crystal; functional; electron barrier [eV]
TiAl(101) on top of CaZrO3(001); ML-r2SCAN+rVV10 with HSE06 band edges; 1.02
Cu3Au(111) on CeO2(111) (fluorite structure); ML-r2SCAN+rVV10 with HSE06 band edges; 0.82
Os(0001) on top of LaInO3(001); ML-r2SCAN+rVV10 with HSE06 band edges; 1.58
Zn(0001) on top of HfGeO4(001); ML-r2SCAN+rVV10 with HSE06 band edges; 1.32
Pt3Sn(111) on top of LiF(110); ML-r2SCAN+rVV10 with HSE06 band edges; 6.30
Os(0001) on top of YF3(111); ML-r2SCAN+rVV10 with HSE06 band edges; 4.38
Cu(111) on top of Al2SiO5(101); ML-r2SCAN+rVV10 with HSE06 band edges; 2.87
Ag(001) on top of CaWO4(001); ML-r2SCAN+rVV10 with HSE06 band edges; 0.98
Al(001) on top of SrO-ended SrTiO3(001); ML-r2SCAN+rVV10 with HSE06 band edges; 0.09
Pt(001) on top of NaCl(110); ML-r2SCAN+rVV10 with HSE06 band edges; 3.14
CuZn(110) on top of polar orthorhombic hafnia-structured ZrO2(210); ML-r2SCAN+rVV10 with HSE06 band edges; 1.96
Fe(110) on top of MgTiO3(0001); ML-r2SCAN+rVV10 with HSE06 band edges; 1.05